cubic MgAl2O4 (100) covered by TiO2 (112) (I41/amd)
functional: ML-r2SCAN+rVV10
remark: this method failed a lab check
ideal work of separation: 3.0 J/m²

tetragonal RuO2 (100) covered by hexagonal MgTe (10-10)
functional: ML-r2SCAN+rVV10
remark: this method failed a lab check
ideal work of separation: 1.4 J/m²

tetragonal AgAlS2 (103) covered by cubic Pt (100)
functional: ML-r2SCAN+rVV10
remark: this method failed a lab check
ideal work of separation: 2.3 J/m²

hexagonal BN (0001) covered by orthorhombic Ag3AsS4 (010)
functional: ML-r2SCAN+rVV10
remark: this method failed a lab check
ideal work of separation: 0.3 J/m²